Estimated by a model fitted to DFT

P6/mmm NdGa2(0001) on Pmmn TaNi3(001)
functional: ML-estimated r2SCAN+rVV10
ideal work of separation: 3.43 J/m²

Fm-3m La(111)/Fm-3m Co(110) interface
functional: ML-estimated r2SCAN+rVV10
ideal work of separation: 3.74 J/m²

I4/mcm Hf₂Si(001)/Im-3m Fe(100) interface
functional: ML-estimated r2SCAN+rVV10
ideal work of separation: 5.07 J/m²

Pnma Pt₃Ge₂(101)/Pm-3m HfRu(111) interface
functional: ML-estimated r2SCAN+rVV10
ideal work of separation: 3.87 J/m²

P6₃/mmc Ti₂AlC(0001)/Pm-3m PrHg(110) interface
functional: ML-estimated r2SCAN+rVV10
ideal work of separation: 2.66 J/m²

Fd-3m HfMo₂(100)/Fm-3m PtSn₂(111) interface
functional: ML-estimated r2SCAN+rVV10
ideal work of separation: 3.11 J/m²

Cmcm NiB(111) on R-3m TlBiS2(10-14)
functional: ML-estimated r2SCAN+rVV10
remark: this method failed a lab check: work of separation
ideal work of separation: 1.01 J/m²

Cmcm ScSi(010)/I4/mmm Pt₂Si(100) interface
functional: ML-estimated r2SCAN+rVV10
ideal work of separation: 3.19 J/m²

I4/mmm TiH2(101) on P63mc GaN(0001)A
functional: ML-estimated r2SCAN+rVV10
remark: this method failed a lab check: work of separation
ideal work of separation: 3.05 J/m²

P6₃/mmc NbSe₂(0001)/Pnma NiGe(001) interface
functional: ML-estimated r2SCAN+rVV10
ideal work of separation: 1.2 J/m²

P2₁/c As₂S₃(010)/Amm2 BaTiO₃(100) interface
functional: ML-estimated r2SCAN+rVV10
ideal work of separation: 0.46 J/m²

Pnma NiGe(001)/P4₂/mnm MoO₂(100) interface
functional: ML-estimated r2SCAN+rVV10
ideal work of separation: 1.31 J/m²

Pm-3n W(110)/Fm-3m ThO₂(110) interface
functional: ML-estimated r2SCAN+rVV10
remark: this method failed a lab check: work of separation
ideal work of separation: 2.07 J/m²

C-terminated antiperovskite-type Ti₃AlC(001)/Nb(110) interface
functional: ML-estimated r2SCAN+rVV10
remark: this method has passed no lab check, and failed one on pairs that react
ideal work of separation: 3.89 J/m²

P-3m1 PtSe2(0001) on I4/mmm MoSi2(001)
functional: ML-estimated r2SCAN+rVV10
ideal work of separation: 0.92 J/m²

Pm-3m LaMg(110)/Cmcm Nb₂B₃(010) interface
functional: ML-estimated r2SCAN+rVV10
ideal work of separation: 3.07 J/m²

Pnma Ru₄Si₃(001)/P6₃/mmc TlInS₂(10-10) interface
functional: ML-estimated r2SCAN+rVV10
remark: this method failed a lab check: work of separation
ideal work of separation: 1.22 J/m²

Fm-3m AgBr(111) on P-3m1 CaMg2N2(0001)
functional: ML-estimated r2SCAN+rVV10
ideal work of separation: 0.81 J/m²

R-3m Bi(01-15)/P4bm Ba₂TiSi₂O₈(100) interface
functional: ML-estimated r2SCAN+rVV10
remark: this method failed a lab check: work of separation
ideal work of separation: 0.39 J/m²

Fm-3m AcH₂(111)/Fm-3m LiCl(100) interface
functional: ML-estimated r2SCAN+rVV10
remark: this method failed a lab check: work of separation
ideal work of separation: 0.54 J/m²

Cmce Ga(111)/Pm-3m RuAl(111) interface
functional: ML-estimated r2SCAN+rVV10
ideal work of separation: 4.78 J/m²

Fm-3m K₂Se(111)/Fm-3m Mg₂Sn(110) interface
functional: ML-estimated r2SCAN+rVV10
ideal work of separation: 0.4 J/m²

thortveitite-type Y₂Si₂O₇(111)/In(101) interface
functional: ML-estimated r2SCAN+rVV10
remark: this method failed a lab check: a work of adhesion's change between two substrates
ideal work of separation: 0.51 J/m²

P4₁2₁2 Ti₅Si₄(001)/R-3m CuCrO₂(1-102) interface
functional: ML-estimated r2SCAN+rVV10
remark: this method failed a lab check: work of separation
ideal work of separation: 1.86 J/m²

F-43m GaAs(110)/I-42d CuInSe₂(110) interface
functional: ML-estimated r2SCAN+rVV10
ideal work of separation: 1.34 J/m²

scheelite-type LiYF₄(101)/Ni(111) interface
functional: ML-estimated r2SCAN+rVV10
remark: this method failed a lab check: a work of adhesion's change between two substrates
ideal work of separation: 0.54 J/m²

Im-3m Ta(110)/Fd-3m ZnAl₂O₄(110) interface
functional: ML-estimated r2SCAN+rVV10
remark: this method failed a lab check: work of separation
ideal work of separation: 2.3 J/m²

P6/mmm LaGa2(0001) on P3121 IrGe4(10-10)
functional: ML-estimated r2SCAN+rVV10
ideal work of separation: 2.49 J/m²

I4/mmm NbGa₃(101)/P6₃/mmc Mg(0001) interface
functional: ML-estimated r2SCAN+rVV10
ideal work of separation: 1.92 J/m²

R-3m RbSmSe₂(10-14)/C2/m SrBi₂O₄(100) interface
functional: ML-estimated r2SCAN+rVV10
ideal work of separation: 0.37 J/m²

Pm-3m Sc₃InN(110)/R-3m KNdS₂(10-14) interface
functional: ML-estimated r2SCAN+rVV10
remark: this method failed a lab check: work of separation
ideal work of separation: 1.1 J/m²

Pm-3m TiRe(100)/I4/mcm CoSn₂(110) interface
functional: ML-estimated r2SCAN+rVV10
ideal work of separation: 3.85 J/m²